# Estimates from a network trained on simulations for materials that may not exist (not calculations)

With ML-r2SCAN+rVV10, we obtain for the TaN (100)/ML PbI2 contact an unrelaxed work of separation W_sep of 1.7 J/m2. With ML-r2SCAN, we obtain for HfTiTe(100) in P4/nmm, tetragonal a specific surface energy of 1.1 J/m2. With ML-r2SCAN+rVV10 with HSE06 band edges, we obtain for a F dopant on a S site in Sb2AsS2 in C2/m, monoclinic (remark: further charges may be stable) an E(+/0) - E_VBM of 0.6 eV. Calculations on the yttrium–nickel anti-site defect pair in YNiRh in Imma, orthorhombic (charge: 0) with ML-r2SCAN yield a total energy change on exchanging the positions of two nearby atoms of 2.1 eV. With ML-r2SCAN+rVV10, we obtain for the (311) surface of Bi5Se8 in F-43m a specific surface energy of 0.3 J/m2. With ML-r2SCAN+rVV10, we obtain for bilayer Sr2N (remark: this method failed a lab check) a separation energy per unit area of 0.47 J/m2. With ML-r2SCAN+rVV10, we obtain for a-Hf0.54Mg0.32Sr0.14OxNy (N/(N+O) = 0.06) (remark: a learned potential made the glass) a modulus of elasticity in tension of 122 GPa. Calculations on Ni6MnO8 in Fm-3m, cubic with ML-HSE06 yield an ε_inf of 5.0. Calculations on a Sc-on-Cu antisite in CuScTe2 in P-421m, tetragonal with ML-HSE06 (remark: further charges may be stable) yield an E(+/0) - E_VBM of 0.8 eV. With ML-r2SCAN, we obtain for a-Al-Si-Ti-O (cation ratio Al:Si:Ti = 62:33:5) (remark: a learned potential made the glass) a formation energy per atom of -3.0 eV per atom. With an ML model of the study of adsorption in HSE06 (starting from r2SCAN's structures), we obtain for Hf7Ir35Al12(010) in Cmmm, orthorhombic a CO adsorption energy (HSE06) of -1.8 eV. With ML-r2SCAN, we obtain for YPS(102) in I-42m, tetragonal (from the bulk band edges) an ionisation energy of 4.5 eV. Calculations on the TaSe2/ML SnS contact with ML-r2SCAN+rVV10 with HSE06 band edges (remark: this method failed a lab check) yield an n-type Schottky barrier of 1.9 eV. With ML-r2SCAN+rVV10, we obtain for amorphous Hf55La21Sr21Y3 oxide (remark: a learned potential made the glass) a mass per unit volume of 7.4 g/cm³. With ML-HSE06 + SOC, we obtain for GaAs0.0625P0.9375/GaAs0.625Sb0.375 on GaAs(001) (remark: this method failed a lab check) a conduction band offset Ec(GaAs0.625Sb0.375) − Ec(GaAs0.0625P0.9375) of 0.1 eV. With ML-r2SCAN+rVV10, we obtain for the (110) surface of GaAsSe2S2 in P222 a specific surface energy of 0.2 J/m2. With ML-PBEsol, we obtain for La2Si2ON4(201) in P21, monoclinic a specific surface energy of 1.3 J/m2. With ML-r2SCAN+rVV10 with HSE06 band edges, we obtain for a Te-site vacancy in Ga2TeS2 in I41md, tetragonal (remark: further charges may be stable) an E(0/-) - E_VBM of 1.8 eV. Calculations on Be2CdHg6Te9 in Cmc21, orthorhombic (temperature: 300) with ML-r2SCAN yield an average lattice thermal conductivity κL at room temperature without isotope scattering (Boltzmann transport equation, r2SCAN) of 0.5 W m⁻¹ K⁻¹. With ML-r2SCAN, we obtain for KNaLuF5 in C2/c a valence-band hole effective mass of 14 mₑ. With ML-r2SCAN+rVV10, we obtain for TiBi2(130) in Pnnm, orthorhombic a work function of 4.3 eV. With ML-r2SCAN, we obtain for Zr2Mn3Ni2 in C2/m, monoclinic a plasma frequency of 2.3 eV. With ML-r2SCAN, we obtain for amorphous Sr41Si36Ta17Ti6 oxynitride with 26% N (remark: a learned potential made the glass) a formation energy per atom of -2.6 eV per atom. Calculations on Ca on K's site in K2TiO3 in Cmcm with ML-r2SCAN with HSE06 band edges (remark: further charges may be stable) yield an E(+/0) - E_VBM of 4.5 eV.